Estimates, from a fitted model

Columns: ML-estimated Debye temperature [K]; ML-estimated fusion temperature [kelvins]
YGa4 is 290 1002
Rb2GeAs2 (space group Ibam) is 160 933
HoRu1.8Rh0.2SiC is 340 2003
Cr1.58Fe0.42GeC (space group P6_3/mmc) is 490 1523
BaCoP is 290 1555
Ti6Al2Be3O18 is 720 1868
TiB12 is 1100 2200
Ta0.98Hf0.02 is 260 3194
TaHoAl is 270 1851
Ba0.42Ni4Sb10.18Sn1.82 is 250 1028
LuPt2 is 250 2445
DyNbTi is 220 1560
DyFe1.11Mn0.89 is 270 1321
NbCr1.8Fe0.2 is 450 1925
Mn2Fe7B11 is 740 1852